According to ML-r2SCAN with HSE06's shift, amorphous Ga₂₉Se₃₉Te₃₂ (remark: a learned potential made the glass; this method failed a lab check) has an estimated Tauc optical gap of 0.96 eV.